Estimates for ideal, clean interfaces

* CsCl-type PrHg (111) with a hexagonal Pd2Si (11-21) overlayer: estimated r²SCAN+rVV10 work of separation 2.47 J/m²